Rough figures, taken from calculations and perturbed at random.

Here the transition level below conduction band (0/-1) for a Li atom occupying a Ga lattice site complexed with an Al atom occupying a Ga lattice site in wurtzite GaN (P6₃mc, No. 186) is given by approximate DFT-HSE06 as 2.3 eV.
System: Fm-3m Ca(111) on R-3m PdCoO2(01-12); functional: approximate r²SCAN+rVV10; work of separation: 2.4 J/m².
For the migration barrier (in all three dimensions) of vacancy-assisted diffusion of substitutional Te on Ge sites in Ge (Fd-3m, No. 227, diamond-cubic, doubly negative), approximate DFT-r2SCAN yields about 1.72 eV.
Going by approximate r²SCAN (Ansatz, on a learned potential's structure, mesh ang: 32), the segregation energy per defect for a (10-11) grain boundary in ruthenium where C occupies void 3 and S replaces the host atom at the compressed site should be -0.52 eV.
Approximate r²SCAN (VASP, relaxed, k points: 4) segregation energy from the bulk for Ga for Si in plane 1 (site 2, with 3 Co and 4 Si as neighbours) at a contact of amorphous Co0.50Si0.50 on Si, sample 1: -0.44 eV.
Here the segregation energy (from the interior of GaAs) for Li as an interstitial at the interface of GaAs on Ge(001) (0.78×10¹⁴ per cm²) is given by approximate DFT-r2SCAN as -0.2 eV.
In the approximate r²SCAN+rVV10 with HSE06 band edges description of trigonal Ge₂As₂Te₅(0001) covered by tetragonal KAgO(110), the valence offset (film less substrate) is 0.20 eV.
